Machine-learning estimates, not calculations

[surrogate HSE06] HfO2 (Pca21), extra, interstitial Cu atom beside Al replacing a Hf atom: binding energy for Al_Hf(-1) + Cu_i(-3) → Al_Hf–Cu_i(-4) = 0.19 eV